Within an ML model of a dielectric-dependent hybrid+SOC, the β-Al0.75Ga1.25O3/β-Al0.25In0.25Ga1.5O3 heterojunction, strained to β-Al1.25Ga0.75O3 (010) (remark: this method failed a lab check) is found to have a conduction band lineup (β-Al0.25In0.25Ga1.5O3 measured from β-Al0.75Ga1.25O3) of -0.9 eV.

Within an ML model of a dielectric-dependent hybrid+SOC, Ba0.5Pb0.5Hf0.25Ti0.75O3/Ca0.5Pb0.5Hf0.25Ge0.75O3 on KTaO3(001) (remark: this method failed a lab check) is found to have a conduction band lineup (Ca0.5Pb0.5Hf0.25Ge0.75O3 measured from Ba0.5Pb0.5Hf0.25Ti0.75O3) of 1.0 eV.

the β-In0.25Ga1.75O3/β-Al1.25Ga0.75O3 heterojunction, strained to β-Al1.5Ga0.5O3 (010) was studied in an ML model of a dielectric-dependent hybrid+SOC (remark: this method failed a lab check), where its conduction band lineup (β-Al1.25Ga0.75O3 measured from β-In0.25Ga1.75O3) equals 1.7 eV.

the β-Al0.75Ga1.25O3/β-Al0.5In0.25Ga1.25O3 heterojunction, strained to β-Al1.25In0.25Ga0.5O3 (001) was studied in an ML model of a dielectric-dependent hybrid+SOC (remark: this method failed a lab check), where its conduction band lineup (β-Al0.5In0.25Ga1.25O3 measured from β-Al0.75Ga1.25O3) equals -0.5 eV.

the β-Al0.75In0.25GaO3/β-Al0.5In0.25Ga1.25O3 heterojunction, strained to β-Al1.25Ga0.75O3 (001) was studied in an ML model of a dielectric-dependent hybrid+SOC (remark: this method failed a lab check), where its conduction band lineup (β-Al0.5In0.25Ga1.25O3 measured from β-Al0.75In0.25GaO3) equals -0.3 eV.

the strontium hafnate/Sr0.5Pb0.5ZrO3 heterojunction, strained to KTaO3 (001) was studied in an ML model of a dielectric-dependent hybrid+SOC (remark: this method failed a lab check), where its conduction band lineup (Sr0.5Pb0.5ZrO3 measured from SrHfO3) equals -0.9 eV.

Within an ML model of a dielectric-dependent hybrid+SOC, the Ba0.5Pb0.5HfO3/Sr0.5Pb0.5HfO3 heterojunction, strained to KNbO3 (001) (remark: this method failed a lab check) is found to have a conduction band lineup (Sr0.5Pb0.5HfO3 measured from Ba0.5Pb0.5HfO3) of 0.2 eV.

Within an ML model of a dielectric-dependent hybrid+SOC, the β-In0.5Ga1.5O3/β-AlGaO3 heterojunction, strained to β-Al0.75In0.5Ga0.75O3 (−201) (remark: this method failed a lab check) is found to have a conduction band lineup (β-AlGaO3 measured from β-In0.5Ga1.5O3) of 0.8 eV.

Within an ML model of a dielectric-dependent hybrid+SOC, the Ba0.5Pb0.5Ti0.75Ge0.25O3/strontium hafnate heterojunction, strained to NaTa0.5Sb0.5O3 (001) (remark: this method failed a lab check) is found to have a conduction band lineup (SrHfO3 measured from Ba0.5Pb0.5Ti0.75Ge0.25O3) of 2.4 eV.

the strontium titanate/Sr0.5Pb0.5TiO3 heterojunction, strained to AgTaO3 (001) was studied in an ML model of a dielectric-dependent hybrid+SOC (remark: this method failed a lab check), where its conduction band lineup (Sr0.5Pb0.5TiO3 measured from SrTiO3) equals -0.1 eV.

Within an ML model of a dielectric-dependent hybrid+SOC, the β-Al0.5In0.25Ga1.25O3/β-Al0.5Ga1.5O3 heterojunction, strained to β-AlScO3 (001) (remark: this method failed a lab check) is found to have a conduction band lineup (β-Al0.5Ga1.5O3 measured from β-Al0.5In0.25Ga1.25O3) of 0.3 eV.

the CaTi0.5Ge0.5O3/La0.5Y0.5AlO3 heterojunction, strained to BiAl0.75Sc0.25O3 (001) was studied in an ML model of a dielectric-dependent hybrid+SOC (remark: this method failed a lab check), where its conduction band lineup (La0.5Y0.5AlO3 measured from CaTi0.5Ge0.5O3) equals 1.7 eV.

β-Ga2O3/β-Al1.25Ga0.75O3 on β-Ga2O3(−201) was studied in an ML model of a dielectric-dependent hybrid+SOC (remark: this method failed a lab check), where its conduction band lineup (β-Al1.25Ga0.75O3 measured from β-Ga2O3) equals 1.0 eV.

the PbSn0.5Ti0.5O3/sodium antimonate heterojunction, strained to Na0.5Ag0.5TaO3 (001) was studied in an ML model of a dielectric-dependent hybrid+SOC (remark: this method failed a lab check), where its conduction band lineup (NaSbO3 measured from PbSn0.5Ti0.5O3) equals -1.5 eV.

Within an ML model of a dielectric-dependent hybrid+SOC, the BaHf0.5Ti0.5O3/K0.5Ag0.5NbO3 heterojunction, strained to Ba0.5Pb0.5Hf0.5Ti0.5O3 (001) (remark: this method failed a lab check) is found to have a conduction band lineup (K0.5Ag0.5NbO3 measured from BaHf0.5Ti0.5O3) of -1.1 eV.

the CaSn0.5Ge0.5O3/sodium antimonate heterojunction, strained to NaNbO3 (001) was studied in an ML model of a dielectric-dependent hybrid+SOC (remark: this method failed a lab check), where its conduction band lineup (NaSbO3 measured from CaSn0.5Ge0.5O3) equals -1.6 eV.